Rough figures, taken from calculations and perturbed at random.

Modelling a carbon divacancy in 4H-SiC (P63mc, No. 186) with approximate r²SCAN, one finds that the minimum energy found with respect to the nearest pair for charge 0 and defect–defect distance 4.36 Å is 1.90 eV.
The approximate r²SCAN with HSE06 band edges n-type Schottky barrier height for Hf2Au on O-terminated diamond(111) (remark: this method failed its lab check) is about 3.20 eV.
Our approximate r²SCAN (Ansatz, on VASP's structure, spin orbit: False) estimate of the electron Schottky barrier shift Δφ_Bn for the tin impurity occupying silicon site 1 in plane 3, surrounded by 4 Si, at an amorphous Mo0.33Si0.67 contact on silicon (sample 2) is about 0.01 eV.
For a (10-15) grain boundary in Ru with S in hole 3 and O for its roomy atom, we find the approximate r²SCAN (VASP, on a learned potential's structure, coarse mesh, grain ang: 14, relaxed ang: 10) average segregation energy per defect to be about -1.1 eV.
The value we adopt for the approximate HSE06 energy of segregation to the interface from within Si0.75Ge0.25 of the Si/Si0.75Ge0.25(001) heterostructure with Sb replacing an interfacial Ge or Si atom (incorporated dose: 1.66x10^14 at/cm2) (remark: the alloy is an ordered stand-in) is about 0.0 eV.
This section concerns a complex of a Sr-for-Hf substitution and a Sr-for-Hf substitution in o-HfO2 (Pca21, No. 29), whose metastable E_c − ε(3−/2−) in approximate HSE06 is 4.51 eV.
In the case of substitutional Tl on Ge or Si sites at the Ge/Si0.25Ge0.75(001) interface (incorporated dose: 0.79x10^14 at/cm2) (remark: the alloy is an ordered stand-in), the interface segregation energy E_seg with respect to bulk Ge from approximate r²SCAN is about 0.04 eV.
For the energy of segregation to the interface from within Si0.75Ge0.25 for C in place of Ge or Si at the interface of Si on Si0.75Ge0.25(001) (1.66×10¹⁴ per cm²) (remark: the alloy is an ordered stand-in), the approximate r²SCAN value is -0.15 eV.
For the unrelaxed W_sep for the MoPt–a-SiO2 interface (remark: a learned potential made the glass), the approximate r²SCAN value is 1.14 J/m^2.
Note on a complex of a Li-for-Zn substitution and an Al-for-Zn substitution in ZnGaInO4 (P2/m, No. 10, atomically ordered alloy): pair binding energy for neutral defects (positive means attraction) with approximate HSE06 is 2.65 eV.
Note that the approximate r²SCAN change in the band offsets of Si0.75Ge0.25 relative to Si for N substituting for Ge or Si at the Si0.75Ge0.25/Si(110) heterointerface (incorporated dose: 1.19x10^14 at/cm2) (remark: another sort of site lies lower; the alloy is an ordered stand-in) is about -0.02 eV.
With the approximate r²SCAN+rVV10 with HSE06 band edges functional, the n-type Schottky barrier height for I-43d Y2C3(100) on I41/amd BaCu2O2(001) (remark: this method failed a lab check: a barrier's change between two metals on one substrate) works out to about -0.1 eV.
